Estimates for ideal, clean interfaces

| compound | functional | remark | work of separation [J/m²] |
|---|---|---|---|
| P4/mbm Hf3Si2(110)/Imm2 Cu2SnTe3(010) stack | ML-estimated r2SCAN+rVV10 | - | 2.57 |
| I4/m Ti5Te4(100)/P63/mmc TlInS2(0001) stack | ML-estimated r2SCAN+rVV10 | this method failed a lab check: work of separation | 0.5 |
| Fm-3m Tl2PtCl6(110) on F-43m CdTe(110) | ML-estimated r2SCAN+rVV10 | - | 0.28 |
| P63/mmc Mg(10-10)/Pnnm RuAs2(010) stack | ML-estimated r2SCAN+rVV10 | this method failed a lab check: work of separation | 1.9 |
| Cmcm HfSi2(001)/Im-3m Ir3Ge7(110) stack | ML-estimated r2SCAN+rVV10 | - | 2.57 |
| F-43m CdTe(110) on P212121 BeO2H2(001) | ML-estimated r2SCAN+rVV10 | - | 0.35 |
| Fm-3m Cu(111)/P63/mmc LiNbO2(0001) stack | ML-estimated r2SCAN+rVV10 | this method failed a lab check: work of separation | 1.06 |
| I41/amd TiO2(101)/P42/mnm MnF2(100) stack | ML-estimated r2SCAN+rVV10 | - | 0.62 |
| Hf(0001) on CoSi2(111) (fluorite structure) | ML-estimated r2SCAN+rVV10 | this method has passed no lab check, and failed one on pairs that react | 4.18 |
| Im-3m Fe(100) on Pm-3m TiRe(100) | ML-estimated r2SCAN+rVV10 | - | 4.46 |
| R-3c LaCuO3(01-12)/I4/mmm HfH2(101) stack | ML-estimated r2SCAN+rVV10 | - | 5.67 |
| R-3m Bi(01-12)/P41212 Ti5Si4(001) stack | ML-estimated r2SCAN+rVV10 | - | 2.01 |
| P4/mmm FePd(001)/Fd-3m Si(100) stack | ML-estimated r2SCAN+rVV10 | this method failed a lab check: work of separation | 4.59 |
| Fm-3m PbSe(110)/Fm-3m SrCl2(111) stack | ML-estimated r2SCAN+rVV10 | - | 0.29 |
| Pm-3m Ni3Ge(110) on Pca21 HfO2(100) | ML-estimated r2SCAN+rVV10 | this method failed a lab check: work of separation | 1.91 |
| Ir(111) on SiC(110) (zinc blende structure) | ML-estimated r2SCAN+rVV10 | this method failed its lab check | 4.14 |
| Fm-3m Ca(111)/Im-3m V(110) stack | ML-estimated r2SCAN+rVV10 | - | 2.24 |
| P6/mmm LaGa2(10-11)/I-42d AgInSe2(110) stack | ML-estimated r2SCAN+rVV10 | this method failed a lab check: work of separation | 1.34 |
| Fm-3m Pt(110) on P21/m ZrSe3(001) | ML-estimated r2SCAN+rVV10 | this method failed a lab check: work of separation | 1.81 |
| P-3m1 Sc2C(0001)/F-43m BP(111)A stack | ML-estimated r2SCAN+rVV10 | this method failed a lab check: work of separation | 4.48 |
| Al3Sc(111) bonded to ZnWO4(010) | ML-estimated r2SCAN+rVV10 | this method failed a lab check: a work of adhesion's change between two substrates | 1.28 |
| Pm-3m YbHg(100) on Pnnm NiSb2(101) | ML-estimated r2SCAN+rVV10 | - | 2.19 |
| Fd-3m MgAl2O4(100) on Cmc21 Rb2Se3(010) | ML-estimated r2SCAN+rVV10 | - | 0.71 |
| CuAu(101) bonded to LaScO3(010) | ML-estimated r2SCAN+rVV10 | this method failed a lab check: a work of adhesion's change between two substrates | 1.17 |